Compound  Symmetry  Functional  Result
trigonal Sr₃ScTe₂O₉  P3̄m1, no. 164  ML-r2SCAN meta-GGA  plasma frequency 2.24 eV
orthorhombic sodium gallium telluride NaGaTe₂  Fdd2, no. 43  ML-HSE06 hybrid DFT  estimated band gap 2.18 eV